Values estimated by a neural network for known or invented materials (not calculations):

crystal & symmetry & system & method & remark & result \\
\hline
orthorhombic Rb2CdSnSe4 & Fddd, no. 70 & - & ML-HSE06 hybrid DFT & - & predicted bandgap 2.60 eV \\
GaAs(001)–ReB2 interface & - & - & ML-r²SCAN with HSE06 band edges & this method failed a lab check & Ec − EF at the interface 0.63 eV \\
crystalline IrZrC2 in contact with a-Al2O3, with 7 interfacial O atoms per nm² & - & - & ML-r2SCAN meta-GGA & a learned potential made the glass; this method failed a lab check & effective gate work function φm,eff 4.59 eV \\
cubic Zn4TeS3 & P-43m, no. 215 & - & ML-r²SCAN+rVV10 & - & me* 0.186 m_0 \\
junction between GaP0.125As0.875 and Ga0.8125Al0.1875P, (001) orientation, at the in-plane lattice constant of GaAs & - & - & ML-HSE06 + spin-orbit coupling & this method failed a lab check & VBM of the first layer relative to the second layer 0.36 eV \\
orthorhombic zinc chromate (ZnCrO4) & Cmcm, no. 63 & - & ML-r2SCAN meta-GGA & - & high-frequency dielectric constant ε∞ 4.45 \\
hexagonal scandium hydroxide (Sc(OH)3) & P63/m, no. 176 & - & ML-r2SCAN meta-GGA & - & high-frequency dielectric constant ε∞ 3.26 \\
monoclinic ScSb15O24 & Pm, no. 6 & - & ML-r²SCAN, without spin-orbit coupling, over all directions & - & me* 1.39 m_0 \\
trigonal BaBe2(AsO4)2 & P-3m1, no. 164 & gallium at the arsenic position (GaAs) & ML-r²SCAN with HSE06 band edges & further charges may be stable & (0/1+) donor level above the valence band 1.27 eV \\
hexagonal aluminum (Al) & P63/mmc, no. 194 & isolated Cr impurity & ML-r2SCAN meta-GGA & - & impurity solution energy relative to its pure element -0.23 eV \\
Ti13SiPd9Rh8 & P-3m1 & - & ML-r2SCAN meta-GGA & - & heat of formation -0.70 eV atom⁻¹ \\
rhombohedral RaSrTe2 & R-3m, no. 166 & - & ML-r²SCAN+rVV10 & - & hole effective mass 0.72 m_0 \\
Tl4Sb2O7 & P-3m1 & - & ML-r2SCAN meta-GGA & without LO-TO splitting & highest phonon wavenumber at q = 0 (without LO–TO splitting) 744 1/cm \\
trigonal AlTiCl6 & P-31m, no. 162 & - & ML-r²SCAN+U+rVV10 & without LO-TO splitting & highest phonon wavenumber at q = 0 (without LO–TO splitting) 427 1/cm \\
hexagonal La3Pt13B2 & P6/mmm, no. 191 & - & ML-r2SCAN meta-GGA & - & predicted bandgap 0.00 eV \\
tetragonal Al3Cr9In4O2 & P4/nmm, no. 129 & - & ML-r2SCAN meta-GGA & - & shear modulus 51 GPa \\
rhombohedral RbSbO3 & R-3, no. 148 & - & ML-HSE06 hybrid DFT & - & high-frequency dielectric constant ε∞ 2.94 \\
Si(001)–PdCoO2 interface, with Sb segregation & - & - & ML-r²SCAN with HSE06 band edges & this method failed a lab check & Ec − EF at the interface 0.27 eV \\
monoclinic TaMoC & C2/m, no. 12 & - & ML-DFT (PBEsol) & - & bulk modulus B 291 GPa \\
orthorhombic AuSc3O6 & Pbca, no. 61 & scandium-on-gold antisite defect (ScAu), at the chemical potential limit most favorable to the defect & ML-r²SCAN with HSE06 band edges & further charges may be stable & defect formation energy at mid-gap 1.26 eV \\
NbRuTe4 bilayer & - & - & ML-r²SCAN+rVV10 & this method failed a lab check & separation energy per unit area 0.372 J/m² \\
tetragonal LiGdCr2O8 & I-4m2, no. 119 & (001) facet, from the bulk band edges & ML-HSE06 hybrid DFT & - & ionisation energy 8.70 eV \\
LaCuO2(01-12) (R-3m) covered by Ni3P(110) (I-4), lattice match 2 & - & - & ML-r²SCAN+rVV10 & this method failed a lab check & work of separation per unit area 1.27 J/m² \\
monoclinic CsSb2 & C2/m, no. 12 & (100) facet, from the bulk band edges & ML-HSE06 hybrid DFT & - & ionisation energy 2.74 eV \\